Estimates, from a fitted model

Columns: ML-estimated Vickers hardness H_V [GPa]; ML-estimated total thermal conductivity [W/(m K)]; ML-estimated Debye characteristic temperature [kelvins]; ML-estimated volume per atom [Å³]; ML-estimated formation enthalpy [eV/atom]
Rb₂Be₉Ga₆P₂O₂₄ = 9 3.70 526 11.71 -2.69
Ru₀.₉Pb₀.₁ = 5.3 22.9 386 14.51 0.10
YRu2 = 5.3 13.8 263 17.71 -0.26
Mo2VS = 7.7 15.9 388 14.22 -0.46
HoHfTi = 1.8 11.9 218 23.6 -0.07
P63/mmc Pd0.9405Br0.0495Te0.31Bi0.7 = 2.5 11.5 164 21.8 -0.37
SrGdLiS3 = 2.4 1.73 299 22.5 -2.20
In₂.₆₁₉Ir₀.₀₁₂Fe₀.₃₈Ni₀.₉₆₂Cu₀.₀₂₇ = 3.7 25.9 263 18.70 -0.12
Cr₀.₉₇N₀.₉₇O₀.₀₃ = 24 17.5 756 8.51 -0.76
Tm₂Mg₂Zn₆In₅ = 3.2 35.2 261 20.3 -0.32
Ca₀.₉₃₁Mg₂.₀₆₁Al₀.₀₀₇₈Ga₀.₀₀₀₂ = 2.0 47.9 362 28.5 -0.12
CeIr₂C₂ = 10 8.1 289 14.05 -0.48
Cr2.76Ti0.24Al0.91C = 7.9 6.0 584 11.53 -0.19
Lu2Si3 = 7.5 15.7 380 18.26 -0.68
SiH₄N₂S₀.₂₅Se₀.₇₅ = 1.5 2.70 297 12.24 -0.52
V₅C₂ = 12 21.5 610 10.86 -0.47